Rough figures, taken from calculations and perturbed at random.

Applied to a film of Nb on c-BN(110) (remark: this method failed its lab check), approximate r2SCAN with HSE06 band edges gives the electron barrier height as 3.31 eV.
With the approximate HSE06 functional, the change in band lineup (AlAs minus GaAs) for H_i at the AlAs/GaAs(001) heterointerface (sheet concentration of 1.56×10¹⁴ atoms/cm²) (remark: a nearly equal site gives another shift) works out to -0.1 eV.
If you need the pair binding energy (isolated defects minus complex) for neutral pair from neutral constituents for B on Ge's site next to N on Ge's site in diamond-cubic Ge (Fd-3m), approximate HSE06 gives about 0.60 eV.
For Re on W's site next to interstitial H in 2H-WSe2 (P63/mmc), we find the approximate r²SCAN (+1/0) defect level above the top of the valence band to be 0.45 eV.
For a PtS2/PtSSe heterobilayer (remark: this method failed a lab check: barrier for holes), the valence band lineup (bottom layer measured from the top layer) at the approximate r2SCAN+rVV10 with HSE06 band edges level of theory is about 0.81 eV.
For reference, the approximate r2SCAN+rVV10 work of interfacial separation for SrMg2Bi2(0001)/Ta2O5(100) is about 0.96 J m-2.
The table lists the approximate r²SCAN segregation energy from bulk Si for Cl_i at the Si0.5Ge0.5/Si(110) heterointerface (sheet concentration of 0.6×10¹⁴ atoms/cm²) (remark: the alloy is an ordered stand-in) as about -0.22 eV.
The short answer is that the approximate r²SCAN pair binding energy (isolated defects minus complex) for F_{O} (q = +1) + F_{O} (q = +1) -> (F_{O}–F_{O}) (q = +2) for F on O's site next to F on O's site in α-Al2O3 (R-3c) is about -0.21 eV.
When Hf on Al's site next to S on N's site in wurtzite AlN (P63mc) is treated with approximate r²SCAN, the (+2/+1) defect level above the top of the valence band is 2.75 eV.
The value we adopt for the approximate HSE06 barrier to long-range migration in three dimensions of N diffusing interstitially in rutile germanium oxide (P4_2/mnm, 1+ charge state) is 1.42 eV.
For a system consisting of Al alloyed with I (T = 500 K), the approximate r²SCAN segregation energy at the most favorable site is about -1.83 eV.
Checked the approximate HSE06 pair binding energy (isolated defects minus complex) for neutral pair from neutral constituents for Al on Si's site next to F on C's site in 4H-SiC (P63mc) and got about 3.80 eV.
